Surrogate-model predictions

HfO2 [P21/c], vanadium migration by the interstitial mechanism, monoclinic, charge +2
functional: ML-estimated r2SCAN
migration barrier: 2.87 eV